Sr₂Au₃Sn₄As (#44)
functional: ML-r2SCAN
energy of formation: -0.52 eV per atom

La2YP3 (I4/mmm)
functional: ML-r2SCAN+rVV10
energy of formation: -1.81 eV per atom

PbGe₆O₁₄ (#171)
functional: ML-r2SCAN
energy of formation: -1.62 eV per atom

Sc₂ZrOs₂Cd (#164)
functional: ML-r2SCAN
energy of formation: -0.40 eV per atom

Ta₄MnV₇Ge₃ (#6)
functional: ML-r2SCAN
energy of formation: -0.30 eV per atom

Ba2Mn2Ta3O10 (R3m)
functional: ML-r2SCAN
energy of formation: -2.84 eV per atom

CrZn₃P₄ (#14)
functional: ML-r2SCAN+rVV10
energy of formation: -0.22 eV per atom

Cs₄MgBi₂ (#123)
functional: ML-r2SCAN
energy of formation: -0.51 eV per atom

AgAlGe₂Sb₄ (#82)
functional: ML-HSE06+D3
energy of formation: 0.05 eV per atom

K₂BaCdAs₂ (#26)
functional: ML-r2SCAN+rVV10
energy of formation: -0.80 eV per atom

Y4PdSn8 (Pmm2)
functional: ML-r2SCAN
energy of formation: -0.64 eV per atom

Ta₁₅P (#221)
functional: ML-r2SCAN
energy of formation: -0.07 eV per atom

ScZrB24 (R-3m)
functional: ML-r2SCAN
energy of formation: -0.24 eV per atom

Ba₉Mg₂Al₃ZnCo₂ (#99)
functional: ML-r2SCAN
energy of formation: -0.04 eV per atom

Ta5Zn7Fe4Ir4 (P1)
functional: ML-r2SCAN
energy of formation: -0.24 eV per atom

Pu₃Mg₂Be₄Si₆ (#12)
functional: ML-r2SCAN
energy of formation: -0.41 eV per atom

Pt₃N (#166)
functional: ML-r2SCAN
energy of formation: 0.22 eV per atom

Ti₂SnAs₃ (#164)
functional: ML-r2SCAN
energy of formation: -0.62 eV per atom

Y₃MgSn₂ (#123)
functional: ML-r2SCAN
energy of formation: -0.59 eV per atom

PdAlNbO₆ (#11)
functional: ML-r2SCAN
energy of formation: -2.15 eV per atom

Ac₂ZrP₂S₂ (#2)
functional: ML-r2SCAN
energy of formation: -1.92 eV per atom

Ti₃Ga₂Fe₂W₃O₁₄ (#14)
functional: ML-r2SCAN+U
energy of formation: -2.26 eV per atom

SrCd₂Sn₂ (#12)
functional: ML-r2SCAN
energy of formation: -0.37 eV per atom

Sc2VCu3SbO11 (Ibam)
functional: ML-r2SCAN+U
energy of formation: -2.13 eV per atom